Machine-learning estimates, not calculations

[estimated r2SCAN+rVV10] Pm-3m ScRh3(110) on P4mm BaTiO3(110) (remark: this method failed a lab check: work of separation): work of separation = 1.87 J/m²
[estimated r2SCAN+rVV10] Ccce AuSn4(010) on P63/mmc PdTe(10-11): work of separation = 1.2 J/m²
[estimated r2SCAN+rVV10] I4/m Ti5Se4(100) on I4/mcm W5Si3(110): work of separation = 1.74 J/m²
[estimated r2SCAN+rVV10] Pm-3m YZn(111) on Pnma Cr3C(010): work of separation = 3.93 J/m²
[estimated r2SCAN+rVV10] Pm-3m TiRe(110) on Pm-3m YZn(110): work of separation = 3.49 J/m²
[estimated r2SCAN+rVV10] P21/c MoO2(010) on P-31m Ta2N(10-10): work of separation = 3.16 J/m²
[estimated r2SCAN+rVV10] face-centered cubic Pd(100) with a cubic CoGa(110) overlayer: work of separation = 3.88 J/m²
[estimated r2SCAN+rVV10] cubic Li₂S(111) with a Chevrel-phase Mo₃Te₄(01-12) overlayer (remark: this method failed a lab check: work of separation): work of separation = 0.26 J/m²
[estimated r2SCAN+rVV10] half-Heusler YNiSb(110) with a tetragonal SrGa₄(112) overlayer (remark: this method failed a lab check: work of separation): work of separation = 1.64 J/m²
[estimated r2SCAN+rVV10] cubic Rb₂S(110) with an orthorhombic Ti₆Ge₅(010) overlayer (remark: this method failed a lab check: work of separation): work of separation = 1.01 J/m²
[estimated r2SCAN+rVV10] Cmcm BaPd(111) on Cmcm Nb2B3(010): work of separation = 2.37 J/m²
[estimated r2SCAN+rVV10] body-centered cubic Nb(100) with an anti-ThCr2Si2-type Gd₂BiO₂(001) overlayer: work of separation = 3.22 J/m²